Rough figures, taken from calculations and perturbed at random

With approximate HSE06, we obtain for substitutional F on the O sublattice next to an O atom at an interstitial site in bixbyite Y2O3 (remark: the host may rearrange around F_O–O_i(+1); F_O–O_i(-1) has rearranged away from the named sites) a transition level above valence band (+1/-1) of 1.31 eV.
With approximate HSE06, we obtain for the O_As-Si_Al complex in zinc-blende AlAs a +1/0 ionization level above the VBM of 0.93 eV.
Calculations on the Ti-on-Zr substitution paired with La at a site normally held by Zr at nearest-neighbour distance in monoclinic ZrO2 with approximate HSE06 (remark: the host may rearrange around La_Zr–Ti_Zr(+1)) yield a thermodynamic charge transition level (+1/0) from the valence band of 0.46 eV.
With approximate HSE06, we obtain for a F_i interstitial beside a sulfur atom occupying a nitrogen site in wurtzite GaN (remark: the host may rearrange around S_N–F_i(+2)) a transition level above valence band (+2/0) of 0.73 eV.
With approximate HSE06, we obtain for the first-neighbour pair formed by Ga on the Mg sublattice and Li substituting for Mg in MgO (Fm-3m) a thermodynamic charge transition level (+1/0) from the valence band of 0.01 eV.
Calculations on N at an O site next to Zn on the Ga site in β-Ga2O3 with approximate HSE06 (remark: N_O–Zn_Ga(+1) is lower with its parts further apart; N_O–Zn_Ga(+1) has rearranged away from the named sites; the host may rearrange around N_O–Zn_Ga(+1)) yield a thermodynamic +1/0 level above the valence band of 1.92 eV.
With approximate HSE06, we obtain for a nearest-neighbor pair of N on the O site and B at a Si site in α-quartz SiO2 (P3221) a transition level for 0/-1 relative to the VBM of 3.28 eV.
Calculations on Zn on the Al sublattice and one Ca atom in place of a host Al atom on neighbouring sites in α-Al2O3 with approximate HSE06 yield a ε(0/-1) − E_V of 1.52 eV.
With approximate HSE06, we obtain for a vacant calcium site in α-CaF2 (remark: the host may rearrange around v_Ca(0)) a E(0/-1) − E_VBM of 1.76 eV.
Calculations on the La_Hf-Ta_Hf pair in HfZrO4 (Pc) (an ordered alloy) with approximate HSE06 (remark: some electrons of La_Hf–Ta_Hf(-3) may be the host's own) yield a ε(-2/-3) − E_V of 4.99 eV.
Calculations on Be on the Al sublattice paired with the C-on-N substitution at nearest-neighbour distance in wurtzite AlN with approximate HSE06 (remark: Be_Al–C_N(+4) may not be converged) yield a ε(+4/0) − E_V of 1.56 eV.
Calculations on Sn on Hf's site next to interstitial O in m-HfO2 with approximate HSE06 yield a ε(0/-2) − E_V of 2.55 eV.
With approximate HSE06, we obtain for the In-on-Si substitution as a nearest neighbour of a single Ga atom replacing Si in diamond cubic Si a location of ε(-1/-2) above the valence band edge of 1.43 eV.
Calculations on the V_Ge-V_O complex in rutile GeO2 with approximate HSE06 (remark: v_Ge–v_O(+2) can rearrange into a lower defect; the host may rearrange around v_Ge–v_O(+2); a lower state of v_Ge–v_O(+2) may be missing; the host may rearrange around v_Ge–v_O(+1); v_Ge–v_O can rearrange into a lower defect) yield a ε(+2/+1) − E_V of 0.91 eV.
Calculations on P on the In sublattice directly beside one Se atom in place of a host P atom in cubic InP (F-43m) with approximate HSE06 (remark: at or just beyond a band edge in HSE06) yield a +3/+2 ionization level above the VBM of -0.07 eV.
Calculations on C replacing an O atom next to a H interstitial in bixbyite In2O3 (Ia-3) with approximate HSE06 yield a transition level above valence band (+1/-1) of 2.75 eV.